Neural-network predictions for possibly hypothetical materials.

We ran ML-HSE06 + spin-orbit coupling on an InxAl1−xAs (x = 0.8125)/GaAs1−xSbx (x = 0.3125) heterostructure, pseudomorphic on GaP(001) (remark: this method failed a lab check) and found that its hole barrier from the first layer into the second is -0.32 eV.
We ran ML-HSE06 + spin-orbit coupling on an InAs1−xPx (x = 0.5625)/InxGa1−xAs (x = 0.6875) heterostructure, pseudomorphic on GaAs(001) (remark: this method failed a lab check) and found that its hole barrier from the first layer into the second is -0.22 eV.
We ran ML-HSE06 + spin-orbit coupling on an AlN/AlN heterostructure, pseudomorphic on ZnO(0001) (remark: this method failed a lab check) and found that its hole barrier from the first layer into the second is 0.01 eV.
We ran ML-HSE06 + spin-orbit coupling on In0.375Al0.625As/In0.8125Ga0.1875As0.75Sb0.25 on GaSb(001) (remark: this method failed a lab check) and found that its hole barrier from the first layer into the second is -0.32 eV.
When an Al0.5625In0.4375As0.75P0.25/AlxGa1−xAs (x = 0.5) heterostructure, pseudomorphic on Al0.6875Ga0.3125Sb(001) is calculated with ML-HSE06 + spin-orbit coupling (remark: this method failed a lab check), the hole barrier from the first layer into the second is -0.22 eV.
When In0.375Ga0.625Sb/In0.125Al0.875Sb on In0.1875Al0.8125Sb(001) is calculated with ML-HSE06 + spin-orbit coupling (remark: this method failed a lab check), the hole barrier from the first layer into the second is 0.42 eV.
We ran ML-HSE06 + spin-orbit coupling on an InxGa1−xAs (x = 0.8125)/In0.125Ga0.875As0.4375P0.5625 heterostructure, pseudomorphic on InP(001) (remark: this method failed a lab check) and found that its hole barrier from the first layer into the second is 0.08 eV.
When GaAs0.9375P0.0625/Al0.4375Ga0.5625As0.8125Sb0.1875 on InP(001) is calculated with ML-HSE06 + spin-orbit coupling (remark: this method failed a lab check), the hole barrier from the first layer into the second is 0.12 eV.